Surrogate-model predictions

ML-HSE06 gives a complex of a substitutional Bi impurity and interstitial Mn in cubic diamond (C) a binding energy E<sub>b</sub> for Bi<sub>C</sub>[−] + Mn<sub>i</sub>[0] -> (Bi<sub>C</sub>–Mn<sub>i</sub>)[−] (> 0 is attractive) of 1.95 eV.